Ca7Ti(BO3)6 (space group I41/acd)
functional: ML-hybrid DFT (HSE06)
ion-clamped dielectric constant: 3.00

V3AuSe8 in bilayer form
functional: ML-r²SCAN+rVV10
remark: this method failed a lab check
reversible work of separation per unit interface area: 0.358 J m-2